# Learned estimates of DFT results for possibly hypothetical materials

Crystal	Symmetry	Case	Method	Result
La2Cu2Te5	Pna21	Cu and La on each other's sites, charge: 0	ML-r2SCAN	energy to exchange two nearby atoms 2.32 eV
Ba<sub>6</sub>ZrSi<sub>3</sub>Se<sub>4</sub>S<sub>10</sub>	P-1, no. 2	-	ML-r2SCAN	electronic permittivity by r2SCAN 5.15
CaGa<sub>2</sub>Ag<sub>2</sub>PtO<sub>7</sub>	P312, no. 149	temperature: 300	ML-r2SCAN	mean lattice thermal conductivity with one isotope of each element at 300 K by the Boltzmann equation in r2SCAN 5.9 W/(m K)
BaAuZn3	I-4m2	-	ML-r2SCAN	shear modulus 10.9 GPa